ML-r2SCAN+rVV10 predicts that hexagonal cesium thallium rhenium oxide (CsTlRe₂O₈) in P6̄ has a modulus of elasticity in shear of 8 GPa. ML-HSE06+SOC predicts that the ZnCdTe (31.25% Zn)/CdSeTe (81.25% Te) heterojunction, (110) orientation, at the in-plane lattice constant of Hg₀.₆₂₅Zn₀.₃₇₅Te (remark: this method failed a lab check) has a band offset CBM(CdSe₀.₁₈₇₅Te₀.₈₁₂₅) − CBM(Zn₀.₃₁₂₅Cd₀.₆₈₇₅Te) of -0.3 eV. ML-r2SCAN+U gives monoclinic potassium lithium nickel oxide (KLiNi₅O₁₀) in P2₁ an electron effective mass m* of 5 mₑ. ML-HSE06 predicts that a-Te₀.₆₂Al₀.₂₁Y₀.₁₇O₁.₆₇₈N₀.₀₈₈ (remark: a learned potential made the glass) has an estimated gap with tail states of 3.6 eV. ML-PBEsol+SOC gives CoZn3 in Pm-3m a ρ(300 K) of 16 uOhm cm. ML-r2SCAN gives Sc2NbSi2 in P4/mbm an intraband plasma energy at the r2SCAN level of 2.6 eV. ML-r2SCAN+rVV10 with HSE06 band edges predicts that a Zn (0001) coating on LiF (001) has an n-SBH of 5.9 eV. an ML model of a dielectric-dependent hybrid+SOC gives Ca0.5Pb0.5Zr0.5Hf0.5O3/Ba0.5Pb0.5HfO3 on Ba0.5Sr0.5HfO3(001) (remark: this method failed a lab check) a band offset CBM(Ba₀.₅Pb₀.₅HfO₃) − CBM(Ca₀.₅Pb₀.₅Zr₀.₅Hf₀.₅O₃) of -0.6 eV.